Machine-learning estimates for known or invented materials:

Task: estimate the ML-r²SCAN result for the SiO$_2$–Lu$_3$Ta interface (remark: a learned potential made the glass; this method failed a lab check).
Answer: EWF 3.29 eV

Task: estimate the ML-r²SCAN result for the (10$\bar{1}$4) face of As$_2$CaTi in R$\bar{3}$m.
Answer: WF 4.18 eV